Estimates, from a fitted model

# ML-estimated elastic constant C13 [GPa]; ML-estimated formation enthalpy [eV/atom]; ML-estimated shear modulus [GPa]
In0.08Al0.02Mn0.036Ga0.864N 110 -0.65 98
trigonal Ca0.1Eu0.9H2O2 (P-3m1) 25 -2.0 24.7
IrC 210 0.21 137
YLiTe2 18 -1.5 20.8
ReMn3 76 -0.04 100
NdFe2Si2 75 -0.58 70
SrAl8.82Co2Sn0.18 45 -0.37 60
LiAs3 23 -0.27 16.9
Lu0.99Er0.01 24 -0.12 28.4
Cr2Rb3F9 24 -3.1 23.3
Al0.87Sc0.13N 110 -1.7 105
hexagonal Os2Nb (P6_222) 190 -0.12 129
Pt3MgCaO8 90 -1.5 60
ZrLaHO4 67 -3.2 50
LaYb2 18 -0.06 11.5
CuIF 19 -0.9 12.8
AlBaGeN3 75 -1.0 76
Zr5SiP2 80 -1.2 83
Tm8Sr4Ba5O21 66 -3.5 60
Sr2SmCl2F5 47 -3.9 30.9
Ti0.4Lu0.6 41 -0.08 28.8
InSbS4 19 -0.40 15.2
Sn2CaH2O4 16 -1.7 17.4
F2 2.7 -0.22 3.52